Within ML-r²SCAN+rVV10, CdSe4Zn3 in Pmc2_1, No. 26 is found to have an average linear thermal expansion coefficient at 300 K of 6.7 ppm/°C.
Within ML-r²SCAN+rVV10, a-(Bi2O3)0.37(TiO2)0.384(PbO)0.247 (remark: a learned potential made the glass) is found to have a Young's modulus of 49.0 GPa.
Within ML-HSE06+D3, Va(Te)^× in AlBi7Te12 in P6_3, No. 173 (under tellurium-rich conditions) is found to have a formation energy E_f of 1.62 eV.
Zr4TiAl5 in P4/mmm was studied in ML-r²SCAN, where its plasma frequency equals 4.13 eV.
Ba4Mg12O46W15 in P2_1/c, No. 14 was studied in ML-r²SCAN, where its formation energy equals -2.52 eV/atom.
Within ML-r²SCAN+rVV10, NaS2Tl3 in Pmc2_1, No. 26 is found to have a formation energy of -0.60 eV/atom.
Within ML-r²SCAN+rVV10, P63/mmc Sr(0001) on P21/c Ba2TiO4(001) (remark: this method failed a lab check) is found to have an ideal work of separation (W_sep) of 0.70 J m-2.
the Au6Ge4K5Si4Sn6 (001) surface in Cm, No. 8 was studied in ML-r²SCAN+rVV10, where its work function Φ equals 3.38 eV.